Im-3m Na(100) on Pnma CoB(110)
functional: ML-r2SCAN+rVV10
remark: this method failed a lab check
work of separation (WoS): 1.68 J m⁻²

Bi3Ni on amorphous ZrO2 with 7 O/nm² between them
functional: ML-DFT (r2SCAN)
remark: a learned potential made the glass; this method failed a lab check
EWF: 4.98 eV

HoIr2P2 (P4/nmm), (100) surface
functional: ML-DFT (r2SCAN)
E_vac − E_F: 4.31 eV

a-Si20.8Y10.1Ti2.1Ta1.7O65.3
functional: ML-DFT (r2SCAN)
remark: a learned potential made the glass
E_form: -3.18 eV per atom

Bi2Se3 monolayer on a HfN (100) electrode
functional: ML-r2SCAN+rVV10
ideal work of separation (unrelaxed): 2.18 J m⁻²

a-Hf26Ti4.6Nb2.3O67.1
functional: ML-DFT (r2SCAN)
remark: a learned potential made the glass
ε_s: 20.6

SnS monolayer on a TiN (110) electrode
functional: ML-r2SCAN+rVV10
ideal work of separation (unrelaxed): 3.32 J m⁻²

Zr5FeSi2 (Fm-3m, No. 225), (311) surface plane
functional: ML-DFT (PBEsol)
E_vac − E_F: 3.66 eV